Rough figures, taken from calculations and perturbed at random

Formula	Symmetry	System	Functional	Remark	Result
4H-SiC	-	vacancy–As complex (v_Si–As_Si)	approximate hybrid DFT (HSE06)	As_Si–v_Si can rearrange into a lower defect; v_Si can rearrange into a lower defect	binding energy of the complex (isolated defects minus complex) for (As_Si-v_Si)^{2-} from As_Si^{1+} + v_Si^{3-} 1.6 eV
monoclinic HfO2	P2_1/c, no. 14	migration of the Au interstitial, 1- charge state	approximate hybrid DFT (HSE06)	The r2SCAN search in 96 sites also met a path whose top is at only about 1.6 eV	migration energy for two-dimensional diffusion in the (1 0 0) plane 2.18 eV
diamond cubic Si	Fd-3m	B on Si's site next to Sn on Si's site	approximate hybrid DFT (HSE06)	-	binding energy of the complex (isolated defects minus complex) for (B_Si-Sn_Si)^{1-} from B_Si^{1-} + Sn_Si^{0} 0.36 eV
α-GaN	-	N–O complex (N_i–O_N)	approximate hybrid DFT (HSE06)	O_N–N_i(-2) has rearranged away from the named sites	charge-state transition level (2-/0) referenced to the VBM 2.84 eV
alpha-Al2O3	-	Hf–Ca complex (Hf_Al–Ca_Al)	approximate hybrid DFT (HSE06)	-	binding energy of the complex (isolated defects minus complex) for (Ca_Al-Hf_Al)^{1-} from Ca_Al^{1-} + Hf_Al^{0} 0.46 eV
α-quartz SiO2	-	Zr substitutional on Si (Zr_Si)	approximate hybrid DFT (HSE06)	-	charge-state transition level (1-/0) referenced to the VBM 7.71 eV
HfZrO4	Pc, no. 7	Y–N complex (Y_Hf–N_O), an ordered alloy	approximate hybrid DFT (HSE06)	-	binding energy of the complex (isolated defects minus complex) for neutral pair from neutral constituents 1.77 eV
β-Si3N4	P6_3/m, no. 176	migration of the In interstitial, 1+ charge state	approximate DFT (r2SCAN)	-	migration energy (E_m) parallel to [0 0 1] 0.08 eV